Estimates for ideal, clean interfaces

formula & method & work of separation [J/m²] \\
\hline
Pm-3n V3Sb(100) on Pm-3m NiAl(111) & ML-predicted r2SCAN+rVV10 & 3.9 \\